Machine-learning estimates for known or invented materials (not simulated directly).

[ML-r2SCAN shifted to the HSE06 gap] Ca3MnS3 [P63/m]: refractive index perpendicular to the c axis at 589 nm = 2.44
[ML-r2SCAN] La3 Pd2 Rh1 [P2₁/m]: volume-normalised absorption cross-section of a small spherical particle in water over 400–700 nm = 15.6 μm²/μm³